Ca3CeRe2N8 (P-3m1) / ML-HSE06 hybrid DFT / estimated E_gap 2.5 eV
Ba1 Cs1 K1 Se1 Te1 (R3m, rhombohedral) / ML-HSE06+D3 / estimated E_gap 2.8 eV
BaMnVP4 (P-3m1) / ML-HSE06 hybrid DFT / estimated E_gap 0.0 eV
Bi2 Hf2 Se1 Tl2 (I4/mmm, tetragonal) / ML-HSE06 hybrid DFT / estimated E_gap 0.0 eV
Cu6 F24 Li1 Na8 Y1 (Pm-3, cubic) / ML-HSE06 hybrid DFT / estimated E_gap 5.1 eV
scheelite-type SrCrO4 / an ML model of an optimally tuned hybrid with spin-orbit coupling / estimated E_gap 4.9 eV
Li2SnThCl8 (P-1) / ML-HSE06 hybrid DFT / estimated E_gap 4.1 eV
N5 Sc4 Zr1 (P-3, trigonal) / ML-HSE06 hybrid DFT / estimated E_gap 0.0 eV
KTlHg2Te4 (I-42m) / ML-HSE06 hybrid DFT / estimated E_gap 0.4 eV
Al11 Cs1 Na10 O22 (Cm, monoclinic) / ML-HSE06 hybrid DFT / estimated E_gap 4.7 eV
Cr1 La3 Se6 (C2/m, monoclinic) / ML-HSE06 hybrid DFT / estimated E_gap 1.3 eV
TlMgPO3F3 (P21) / ML-HSE06 hybrid DFT / estimated E_gap 3.5 eV
MoSiRuO6 (P-31c) / ML-HSE06 hybrid DFT / estimated E_gap 0.9 eV
Au1 O4 Si1 Tl1 (Pnma, orthorhombic) / ML-HSE06 hybrid DFT / estimated E_gap 2.5 eV
Al2 Bi1 S4 (P4/nnc, tetragonal) / ML-DD-r2SCANH with spin-orbit coupling / estimated E_gap 3.7 eV
Hg1 Mg3 Te4 (I-42m, tetragonal) / ML-DD-RSH-CAM with spin-orbit coupling / estimated E_gap 2.5 eV